Estimated by a model fitted to DFT

Q: What does ML-estimated r²SCAN+rVV10 give for t-HfO2(100) with a ZnTe(110) overlayer?
A: The work of separation is 0.6 J/m².

Task: estimate the ML-estimated r²SCAN+rVV10 result for Al(110) with a PaN(111) overlayer.
Answer: work of separation 2.8 J/m²

Task: estimate the ML-estimated r²SCAN+rVV10 result for Mn3Ga(001) with a PtSi(011) overlayer.
Answer: work of separation 3 J/m²

Task: estimate the ML-estimated r²SCAN+rVV10 result for GaAs(100) with an AgIn5Se8(001) overlayer.
Answer: work of separation 1 J/m²

Task: estimate the ML-estimated r²SCAN+rVV10 result for LiF(110) with an Ir(111) overlayer (remark: this method failed a lab check: a work of adhesion's change between two substrates).
Answer: work of separation 0.6 J/m²

Q: What does ML-estimated r²SCAN+rVV10 give for Fm-3m Pd(110) on Pnma Pt3Ge2(100)?
A: The work of separation is 3.7 J/m².

Q: What does ML-estimated r²SCAN+rVV10 give for P213 OsSi(110) on R-3m AgScO2(01-12)?
A: The work of separation is 1.6 J/m².

Q: What does ML-estimated r²SCAN+rVV10 give for Na3As(0001) with a hexagonal Co(10-11) overlayer (remark: this method failed a lab check: work of separation)?
A: The work of separation is 1.3 J/m².

Q: What does ML-estimated r²SCAN+rVV10 give for MoB(001) with a Ta(110) overlayer?
A: The work of separation is 5.5 J/m².

Q: What does ML-estimated r²SCAN+rVV10 give for Nb-ended NbB2(0001) with a K(110) overlayer (remark: this method has passed no lab check, and failed one on pairs that react)?
A: The work of separation is 0.8 J/m².

Q: What does ML-estimated r²SCAN+rVV10 give for P63/mmc Na3P(0001) on Fm-3m Li2Se(110)?
A: The work of separation is 0.5 J/m².

Task: estimate the ML-estimated r²SCAN+rVV10 result for MgCO3(10−14) with a CuZn(110) overlayer (remark: this method failed a lab check: a work of adhesion's change between two substrates).
Answer: work of separation 0.5 J/m²

Task: estimate the ML-estimated r²SCAN+rVV10 result for P3121 Te(10-10) on I-42d AgAlTe2(110).
Answer: work of separation 0.4 J/m²

Q: What does ML-estimated r²SCAN+rVV10 give for YCuS2(100) with a ZnCl2(110) overlayer?
A: The work of separation is 0.7 J/m².

Task: estimate the ML-estimated r²SCAN+rVV10 result for BeTe(110) with a Ti(10-10) overlayer (remark: this method failed a lab check: work of separation).
Answer: work of separation 2 J/m²

Task: estimate the ML-estimated r²SCAN+rVV10 result for P21/m V2O5(001) on P63/mmc WS2(0001).
Answer: work of separation 0.2 J/m²

Task: estimate the ML-estimated r²SCAN+rVV10 result for β-gallia-structured Ga2O3(100) with a Nb(110) overlayer (remark: this method failed a lab check: a work of adhesion's change between two substrates).
Answer: work of separation 1.7 J/m²

Task: estimate the ML-estimated r²SCAN+rVV10 result for Pm-3m LaSn3(100) on Fm-3m Cu(111).
Answer: work of separation 2.2 J/m²

Q: What does ML-estimated r²SCAN+rVV10 give for Pbca PdSe2(001) on P-43n Ag3PO4(110)?
A: The work of separation is 0.7 J/m².

Q: What does ML-estimated r²SCAN+rVV10 give for CoAsS(100) with a cubic C(100) overlayer?
A: The work of separation is 3.5 J/m².

Task: estimate the ML-estimated r²SCAN+rVV10 result for BeO(11-20) with a Xe(100) overlayer.
Answer: work of separation 0.2 J/m²

Q: What does ML-estimated r²SCAN+rVV10 give for Li2Te(110) with a HfMo2(111) overlayer (remark: this method failed a lab check: work of separation)?
A: The work of separation is 1.5 J/m².

Q: What does ML-estimated r²SCAN+rVV10 give for Si(110) with a TlI(001) overlayer?
A: The work of separation is 0.7 J/m².

Q: What does ML-estimated r²SCAN+rVV10 give for P4/mmm TiAl(001) on I4mm Pb2ZrTiO6(100) [perovskite (110)] (remark: this method failed a lab check: work of separation)?
A: The work of separation is 3.1 J/m².

Task: estimate the ML-estimated r²SCAN+rVV10 result for Ti6Ge5(011) with an YH2(111) overlayer.
Answer: work of separation 1.9 J/m²

Q: What does ML-estimated r²SCAN+rVV10 give for Fd-3m YRh2(111) on P63/mmc Ru(0001)?
A: The work of separation is 3.9 J/m².

Task: estimate the ML-estimated r²SCAN+rVV10 result for PbSe(100) with a ScPdSb(100) overlayer.
Answer: work of separation 1.4 J/m²

Q: What does ML-estimated r²SCAN+rVV10 give for IrGe(011) with a Cu3Sn(001) overlayer?
A: The work of separation is 2.3 J/m².

Task: estimate the ML-estimated r²SCAN+rVV10 result for Ag2GeS3(100) with a SnTe(110) overlayer.
Answer: work of separation 0.4 J/m²

Q: What does ML-estimated r²SCAN+rVV10 give for P63/mmc Ti3SiC2(0001) on Pm-3m PrCd(100)?
A: The work of separation is 3.2 J/m².

Task: estimate the ML-estimated r²SCAN+rVV10 result for Cmmm Ta5B6(010) on Fm-3m YP(100).
Answer: work of separation 2.1 J/m²

Q: What does ML-estimated r²SCAN+rVV10 give for Nb3Se4(10-10) with a BaAg5(11-21) overlayer?
A: The work of separation is 1.2 J/m².